According to ML-r2SCAN+rVV10, KAl(NH2)4 [R-3m] has a mean electron mass of 0.5 electron masses.
At the ML-r2SCAN+rVV10 level, C9H4N2O4Pb [P21/c] shows a mean electron mass of 4 electron masses.
At the ML-r²SCAN level, ZnCaF$_4$ [Pnc2] shows a mean electron mass of 0.6 electron masses.
According to ML-r2SCAN+rVV10, Rb2ZnCl4 [Pnma] has a mean electron mass of 0.5 electron masses.